| compound | space group | functional | low-frequency dielectric constant |
|---|---|---|---|
| TeOsW4O12 | P63cm | ML-HSE06 | 20.8 |